Approximate values from a learned model for possibly hypothetical materials:

ML-r2SCAN+rVV10 with HSE06 band edges predicts that the cubic Nb (110)/tetragonal MgGeAs2 (110) interface (remark: this method failed a lab check) has a φBn of 0.55 eV.
ML-r2SCAN+rVV10 with HSE06 band edges gives the hexagonal Ti3Al (20-21)/tetragonal ZrO2 (001) interface (remark: this method failed a lab check) a φBn of 0.91 eV.
ML-r2SCAN+rVV10 with HSE06 band edges gives the cubic ScAl3 (100)/hexagonal Al5C3N (0001) interface (remark: this method failed a lab check) a φBn of 0.52 eV.
ML-r2SCAN+rVV10 with HSE06 band edges predicts that P63/mmc Ru(10-11) on P21/c As2Se3(010) (remark: this method failed a lab check) has a φBn of 1.23 eV.